Estimates for ideal, clean interfaces

We ran ML-r2SCAN+rVV10 on K2MgH4(001) covered by NaF(100) and found that its work of separation is 0.3 J/m2.
We ran ML-r2SCAN+rVV10 on BaTiSi3O9(0001) covered by NiSb(0001) (remark: this method failed a lab check: work of separation) and found that its work of separation is 1.48 J/m2.
We ran ML-r2SCAN+rVV10 on BeSe(100) covered by Ba2HfS4(001) and found that its work of separation is 1.34 J/m2.
When RbDyO2(10-14) covered by Pd3Te2(110) is calculated with ML-r2SCAN+rVV10 (remark: this method failed a lab check: work of separation), the work of separation is 0.87 J/m2.
When BaO(100) covered by NbB(111) is calculated with ML-r2SCAN+rVV10 (remark: this method failed a lab check: work of separation), the work of separation is 1.28 J/m2.
When MgAg(110) covered by CrO2(110) is calculated with ML-r2SCAN+rVV10, the work of separation is 2.43 J/m2.
When R-3m PtCoO2(01-12) on P-3m1 HfTe2(0001) is calculated with ML-r2SCAN+rVV10, the work of separation is 0.61 J/m2.
When ZrCoBi(110) covered by NdTe(100) is calculated with ML-r2SCAN+rVV10 (remark: this method failed a lab check: work of separation), the work of separation is 1.46 J/m2.
We ran ML-r2SCAN+rVV10 on P21/c Pt5Se4(001) on P63mc CdS(11-20) (remark: this method failed a lab check: work of separation) and found that its work of separation is 0.55 J/m2.
We ran ML-r2SCAN+rVV10 on InTe(110) covered by HfMo2(110) and found that its work of separation is 2.81 J/m2.
We ran ML-r2SCAN+rVV10 on RbErS2(10-11) covered by Bi2Te3(0001) and found that its work of separation is 0.24 J/m2.
When Fd-3m ScNi2(110) on P6422 TaSi2(10-10) is calculated with ML-r2SCAN+rVV10, the work of separation is 4.92 J/m2.
When InF3(10-11) covered by Pd4S(001) is calculated with ML-r2SCAN+rVV10 (remark: this method failed a lab check: work of separation), the work of separation is 1.3 J/m2.
When a Sr(111)/TiAl-terminated Ti3AlN(111) (antiperovskite type) stack is calculated with ML-r2SCAN+rVV10 (remark: this method has passed no lab check, and failed one on pairs that react), the work of separation is 1.71 J/m2.
When SrWO4(001) covered by Sb2S3(101) is calculated with ML-r2SCAN+rVV10, the work of separation is 0.27 J/m2.
When Cu2ZnSiTe4(110) covered by Ti3AlN(110) is calculated with ML-r2SCAN+rVV10 (remark: this method failed a lab check: work of separation), the work of separation is 2.91 J/m2.
We ran ML-r2SCAN+rVV10 on ScAlO3(100) covered by FeNi(001) (remark: this method failed a lab check: work of separation) and found that its work of separation is 2.5 J/m2.
When P-3m1 SrMg2As2(10-11) on Cmcm AgCuS(100) is calculated with ML-r2SCAN+rVV10, the work of separation is 0.71 J/m2.
We ran ML-r2SCAN+rVV10 on Sc5Ge3(0001) covered by V3Ge(111) and found that its work of separation is 2.94 J/m2.
We ran ML-r2SCAN+rVV10 on Fm-3m ZrO2(110) on C2/c CaAl4O7(110) and found that its work of separation is 2.1 J/m2.
When Ho(0001) covered by PtCoO2(01-12) is calculated with ML-r2SCAN+rVV10, the work of separation is 4.35 J/m2.
When BaTiF6(10-10) covered by LuN(100) is calculated with ML-r2SCAN+rVV10, the work of separation is 0.77 J/m2.
We ran ML-r2SCAN+rVV10 on Pbam Ru5Si3(100) on Pm-3m ScAl3(111) and found that its work of separation is 4 J/m2.
When P63/mmc Ta2GaC(0001) on P-62m Pd2Si(0001) is calculated with ML-r2SCAN+rVV10, the work of separation is 4.59 J/m2.